# Neural-network predictions for materials that may not exist (not first-principles results)

YCaZn10 (P21/m) by ML-DFT (r2SCAN) => interband part of Im ε(ω) at a photon energy of 0.5 eV 77
Ti2CaAg (Cmcm) by ML-DFT (r2SCAN) => interband part of Im ε(ω) at a photon energy of 0.5 eV 47
YPdBaSn (R3m, rhombohedral) by ML-DFT (r2SCAN) => interband part of Im ε(ω) at a photon energy of 0.5 eV 24.3
NbZr₄Ru (F4̄3m, cubic) by ML-DFT (r2SCAN) => interband part of Im ε(ω) at a photon energy of 0.5 eV 113